Calculated results with some random noise added

## c-Si, Ge on Si's site next to N on Si's site
approximate HSE06 results
0/-1 thermodynamic level (from VBM): 0.4 eV

## β-Ga2O3, Be substituting for Ga as a nearest neighbour of Ti at a site normally held by Ga
approximate HSE06 results
transition level above valence band (0/-1): 3.82 eV